compound, symmetry, method, result
C8H12O4, P-1, ML-HSE, optical dielectric constant 2.56
CuCo2O4 (copper cobaltite), I41/amd, ML-r²SCAN, optical dielectric constant 8.5
K2ZnSb(SH)S3, P-1, ML-r²SCAN, optical dielectric constant 4.10
Na3MgNbSnMoO10, P42nm, ML-r²SCAN, optical dielectric constant 4.10
CaF8Tl2, I422, ML-HSE, optical dielectric constant 2.56
B15Bi2K7O30Pb, Cm, ML-r2SCAN+U and HSE06, optical dielectric constant 2.65
O7P2RaZn, P-1, ML-r²SCAN, electronic dielectric permittivity εel (r2SCAN meta-GGA) 2.84
AlLa3MgS7, P63, ML-r²SCAN, optical dielectric constant 5.91
Ba2BiTaO6, C2/m, ML-r²SCAN, optical dielectric constant 5.17
B3Ca4KO9, Ama2, ML-HSE, optical dielectric constant 2.89
Hf2TiSnO8, R32, ML-HSE, optical dielectric constant 4.59
Br4F4SnSr3, P4mm, ML-r²SCAN, electronic dielectric permittivity εel (r2SCAN meta-GGA) 3.53
Tl3Lu2AlCl18, P21212, ML-HSE, optical dielectric constant 3.17
AgCl6ErMg, P312, "ML-HSE06, on the structure from r2SCAN+rVV10", HSE06 electronic dielectric constant 3.04
NaNbO3, Pm-3m, ML-r²SCAN, optical dielectric constant 5.43
Cl5RbZn2, P21/m, ML-r²SCAN, optical dielectric constant 2.69
HgMgTe2, I-42d, ML-HSE, optical dielectric constant 7.19
Ba2Fe2O11Te2, P3m1, ML-HSE, optical dielectric constant 3.91
YGeOF5, I4mm, ML-r²SCAN, electronic dielectric permittivity εel (r2SCAN meta-GGA) 2.22
BeCd3Te4, I-42m, ML-r2SCAN and r2SCAN+rVV10, optical dielectric constant 7.47
RaS2Sn, P21/c, ML-HSE, optical dielectric constant 6.07
Mg2S4SeZn3, Imm2, ML-r2SCAN and r2SCAN+rVV10, optical dielectric constant 4.78
NO2PbTa, P-43n, ML-r²SCAN, electronic dielectric permittivity εel (r2SCAN meta-GGA) 7.98
Na2Ti4O9 (sodium tetratitanate), C2/m, ML-HSE, optical dielectric constant 3.85